Learned estimates of DFT results for known or invented materials (not calculations)

At the ML-r²SCAN level, La2Gd4Hf3Sn2N6 (space group #166) shows a product of electrical resistivity ρ and carrier mean free path λ of 29.8 ×10⁻¹⁶ Ω m².

At the ML-r²SCAN level, In5GaAl4 (space group P4/mmm) shows a product of electrical resistivity ρ and carrier mean free path λ of 7.6 ×10⁻¹⁶ Ω m².

According to ML-r²SCAN+rVV10, AgAu2BTe4 (space group #121) has a product of electrical resistivity ρ and carrier mean free path λ of 21.9 ×10⁻¹⁶ Ω m².

According to ML-r²SCAN, Rh6CuPt (space group #123) has a product of electrical resistivity ρ and carrier mean free path λ of 6.44 ×10⁻¹⁶ Ω m².

At the ML-r²SCAN level, Gd3CoGa3Si2 (space group #189) shows a product of electrical resistivity ρ and carrier mean free path λ of 34.5 ×10⁻¹⁶ Ω m².

At the ML-r²SCAN level, Au5Mg3 (space group #123) shows a product of electrical resistivity ρ and carrier mean free path λ of 11.1 ×10⁻¹⁶ Ω m².

According to ML-r²SCAN, MgZn6Al2 (space group #71) has a product of electrical resistivity ρ and carrier mean free path λ of 10.1 ×10⁻¹⁶ Ω m².

According to ML-r²SCAN, Ni5Pt7 (space group #25) has a product of electrical resistivity ρ and carrier mean free path λ of 9.2 ×10⁻¹⁶ Ω m².

At the ML-r²SCAN+rVV10 level, CrTc2O8 (space group C2/m) shows a product of electrical resistivity ρ and carrier mean free path λ of 78 ×10⁻¹⁶ Ω m².

According to ML-r²SCAN, Sr2Cu4AgAs3 (space group #115) has a product of electrical resistivity ρ and carrier mean free path λ of 27.6 ×10⁻¹⁶ Ω m².

According to ML-r²SCAN, CuRh2Al3 (space group #63) has a product of electrical resistivity ρ and carrier mean free path λ of 13.9 ×10⁻¹⁶ Ω m².

According to ML-r²SCAN, HfFIrSn (space group #216) has a product of electrical resistivity ρ and carrier mean free path λ of 28.1 ×10⁻¹⁶ Ω m².

At the ML-r²SCAN level, Cu8N (space group #139) shows a product of electrical resistivity ρ and carrier mean free path λ of 12.6 ×10⁻¹⁶ Ω m².

According to ML-r²SCAN+rVV10, Gd5GaAg5 (space group #25) has a product of electrical resistivity ρ and carrier mean free path λ of 24.4 ×10⁻¹⁶ Ω m².

According to ML-r²SCAN, Ag5Al (space group #65) has a product of electrical resistivity ρ and carrier mean free path λ of 9.7 ×10⁻¹⁶ Ω m².

According to ML-r²SCAN, Ca3Hf8Ag3 (space group C2/m) has a product of electrical resistivity ρ and carrier mean free path λ of 29.6 ×10⁻¹⁶ Ω m².

According to ML-r²SCAN, HoAl2InNi2 (space group P42/m) has a product of electrical resistivity ρ and carrier mean free path λ of 17.3 ×10⁻¹⁶ Ω m².

At the ML-r²SCAN level, Y5Mg4Ni2 (space group #55) shows a product of electrical resistivity ρ and carrier mean free path λ of 23.8 ×10⁻¹⁶ Ω m².

At the ML-r²SCAN level, Mn2NiSO3 (space group P1) shows a product of electrical resistivity ρ and carrier mean free path λ of 96 ×10⁻¹⁶ Ω m².

According to ML-r²SCAN, Cu5SiAl2 (space group #139) has a product of electrical resistivity ρ and carrier mean free path λ of 11.0 ×10⁻¹⁶ Ω m².

At the ML-r²SCAN level, SrFe2 (space group C2/m) shows a product of electrical resistivity ρ and carrier mean free path λ of 28.2 ×10⁻¹⁶ Ω m².

According to ML-r²SCAN, Sc10Fe2Ni5Au3 (space group #38) has a product of electrical resistivity ρ and carrier mean free path λ of 16.5 ×10⁻¹⁶ Ω m².

According to ML-r²SCAN, Y2Sn5Ga5 (space group #47) has a product of electrical resistivity ρ and carrier mean free path λ of 14.7 ×10⁻¹⁶ Ω m².

At the ML-r²SCAN level, La6PtRu5 (space group #71) shows a product of electrical resistivity ρ and carrier mean free path λ of 16.8 ×10⁻¹⁶ Ω m².

At the ML-r²SCAN level, ZnNiFe2 (space group P4/mmm) shows a product of electrical resistivity ρ and carrier mean free path λ of 9.7 ×10⁻¹⁶ Ω m².

According to ML-r²SCAN, MoTiC2 (space group #194) has a product of electrical resistivity ρ and carrier mean free path λ of 80 ×10⁻¹⁶ Ω m².

At the ML-r²SCAN level, Mg2Pt3Au (space group R-3m) shows a product of electrical resistivity ρ and carrier mean free path λ of 13.4 ×10⁻¹⁶ Ω m².

According to ML-r²SCAN, Ta3Ti18Zn8Ga4 (space group #69) has a product of electrical resistivity ρ and carrier mean free path λ of 27.8 ×10⁻¹⁶ Ω m².

At the ML-r²SCAN level, Sr2LiAs2 (space group #127) shows a product of electrical resistivity ρ and carrier mean free path λ of 50.3 ×10⁻¹⁶ Ω m².

At the ML-r²SCAN level, Ba3Sr4Mg (space group #71) shows a product of electrical resistivity ρ and carrier mean free path λ of 59.4 ×10⁻¹⁶ Ω m².

According to ML-r²SCAN, Ni5Ti2Sn (space group #139) has a product of electrical resistivity ρ and carrier mean free path λ of 16.7 ×10⁻¹⁶ Ω m².

According to ML-r²SCAN, Ti3Al4Ga4 (space group Immm) has a product of electrical resistivity ρ and carrier mean free path λ of 21.6 ×10⁻¹⁶ Ω m².